Learned estimates of DFT results for materials that may not exist (not first-principles results).

Task: estimate the ML-r2SCAN result for RaCr3CuBO11 (space group P-1).
Answer: incompressibility 49.9 GPa

Q: What does ML-r2SCAN with HSE06's shift give for amorphous Sn56Zn25Hf19 oxide (remark: a learned potential made the glass; this method failed a lab check)?
A: The estimated Tauc gap energy E_T is 2.80 eV.

Q: What does an ML model of a learned potential give for glassy Si0.61Al0.27Sr0.12O1.544N0.134?
A: The specific mass is 2.72 g/cm^3.

Task: estimate the ML-r2SCAN result for Se in dilute solid solution in Sn (space group I4_1/amd, No. 141).
Answer: heat of solution with respect to the pure elemental solute -0.20 eV